# Machine-learning estimates for known or invented materials (not first-principles results)

formula & space group & case & theory & median lifetime (heat carriers) [ps] \\
\hline
PrPaO$_{4}$ & I4$_{1}$/amd & absolute temperature 300 K & ML-r²SCAN & 7.9 \\
GdAlSe2 & I4/mcm & at 300 K & ML-r2SCAN+rVV10 & 10.2 \\
Mg2CO4 & C2/m & at 300 K & ML-r²SCAN & 3.94 \\
ZnP2 & P21/c & at 300 K & ML-r²SCAN & 91 \\
neodymium diselenide (NdSe$_{2}$) & P2$_{1}$/c & absolute temperature 300 K & ML-r²SCAN & 7.2 \\
InAsS$_{4}$ & Imma & absolute temperature 300 K & ML-r²SCAN & 14.0 \\
CsTbHgSe3 & Cmcm & at 300 K & ML-r2SCAN+rVV10 & 9.8 \\
SrSm2FeSe5 & I4/mcm & at 300 K & ML-r²SCAN & 3.48 \\
MgGeAsP & Cc & absolute temperature 300 K & ML-r2SCAN+rVV10 & 57 \\
zinc zirconate (ZnZrO$_{3}$) & R3c & absolute temperature 300 K & ML-r²SCAN & 6.9 \\
AgCoScF6 & C2/c & at 300 K & ML-r2SCAN+U & 2.83 \\
CaMn$_{2}$F$_{6}$ & C2/c & absolute temperature 300 K & ML-r2SCAN+U & 2.65 \\